| Formula | Symmetry | Case | Method | Remark | Result |
|---|---|---|---|---|---|
| AlP(001) contacted by V$_{3}$Rh | - | - | ML-r²SCAN with HSE06 band edges | this method failed a lab check | electron Schottky barrier 0.71 eV |
| La$_{6}$Y$_{4}$Zr$_{3}$Zn$_{3}$Fe$_{8}$ | Pnma, #62 | - | ML-r2SCAN | - | unscreened plasma frequency 1.40 eV |
| Ag$_{2}$Be$_{9}$S$_{10}$ | Pmmm, #47 | - | ML-r2SCAN | - | formation energy -0.97 eV atom⁻¹ |
| (111)-oriented YPt$_{2}$Si$_{2}$ surface | Fddd, #70 | - | ML-r2SCAN | - | surface formation energy 1.26 J/m2 |
| PbSe(110) [Fm-3m]/RhTe(10-10) [P6$_{3}$/mmc] junction | - | - | ML-r²SCAN+rVV10 | this method failed a lab check | W$_{sep}$ 0.60 J/m2 |
| GaAs$_{0.8125}$P$_{0.1875}$/AlAs$_{0.25}$P$_{0.75}$ on AlAs$_{0.25}$P$_{0.75}$(001) | - | - | ML-HSE06+SOC | this method failed a lab check | ΔE$_{v}$ (GaAs$_{0.8125}$P$_{0.1875}$ relative to AlAs$_{0.25}$P$_{0.75}$) 0.97 eV |
| amorphous AlKSiO$_{x}$ (Al:K:Si = 58:26:16) | - | - | ML-r²SCAN+rVV10 | a learned potential made the glass | energy of formation from the elements -3.01 eV atom⁻¹ |
| interface between HfTa and a-Al$_{2}$O$_{3}$, with 4.5 interfacial O atoms per nm² | - | - | ML-r2SCAN | a learned potential made the glass | rigid work of separation 2.83 J/m2 |
| Bi$_{4}$Nb$_{2}$O$_{11}$ | P-1, #2 | neutral vacancy on the O sublattice, O-rich regime | ML-r2SCAN | - | defect formation enthalpy ΔH$_{f}$ 3.47 eV |
| Tl(10-10)/ML arsenene | - | - | ML-r²SCAN+rVV10 | - | unrelaxed W$_{sep}$ 0.42 J/m2 |
| bilayer InAlTe3 | - | - | ML-r²SCAN+rVV10 | this method failed a lab check | work of separation W$_{sep}$ 0.236 J/m2 |
| Y$_{4}$GeAl | P2$_{1}$/m, #11 | - | ML-r2SCAN | - | estimated electronic band gap 0.00 eV |